# Output of a DFT surrogate for possibly hypothetical materials (not simulated directly)

Ni5Mn2(PO4)4(OH)2 (space group P-1) by ML-r²SCAN+U shifted to the HSE06 gap → predicted onset above band gap 0.171 eV
Sc3Al4Cd9Ni2O24 (space group C2/c) by ML-r²SCAN shifted to the HSE06 gap → predicted onset above band gap 0.137 eV
BeGe2P2 (space group P222) by ML-r²SCAN+rVV10 shifted to the HSE06 gap → predicted onset above band gap 0.652 eV
Ca2CoP4 (space group P21/c) by ML-r²SCAN shifted to the HSE06 gap → predicted onset above band gap 0.220 eV